ML estimates for known or invented materials (not first-principles results)

Crystal	Symmetry	Functional	Result
BiTiAsO$_6$	P312	ML-r²SCAN	vibrational free energy at 600 K -43 meV per atom
TlIrPtZn intermetallic	F$\bar{4}$3m	ML-r²SCAN	ε″ (interband, 1.5 eV) 19.9
Rh$_7$In$_3$ intermetallic	P2$_1$/m	ML-r²SCAN	Debye temperature 334 K
In0.3125Al0.6875P/In0.25Ga0.75As on GaAs(001)	-	ML-HSE06 with spin–orbit coupling	predicted E$_g$(second layer) 0.95 eV
Nb2SiNiGe	Pmm2	ML-r²SCAN	minimum Drude plasma frequency over polarization directions 2.05 eV
Be$_5$Se$_4$S	R3m	ML-r²SCAN	hole polaron binding energy 43 meV
Sr$_4$LaMg$_2$Nb$_2$Zn$_2$	Cmc2$_1$	ML-r2SCAN+rVV10	cohesive energy including spin-orbit coupling 2.88 eV per atom
lithium zinc cobalt fluoride (LiZnCoF$_6$)	C2/c	ML-r2SCAN+U	θ$_D$ (from mean phonon frequency) 554 K
ScTa2ReGe3Rh2	P3m1	ML-r²SCAN	ε″ (interband, 0.5 eV) 21.4
Cs$_8$Cr$_3$AsSe$_{12}$	P6$_5$	ML-r2SCAN+rVV10	mean-field critical temperature 68 K
NiC$_6$N$_2$H$_4$I$_2$	Pmc2$_1$	ML-r2SCAN+rVV10 shifted to the HSE06 gap	predicted blueshift of the absorption onset from the bandgap 0.265 eV
Na$_2$As$_5$O$_3$(SCN)$_2$F$_9$	P$\bar{1}$	ML-r2SCAN+rVV10 shifted to the HSE06 gap	predicted blueshift of the absorption onset from the bandgap 0.070 eV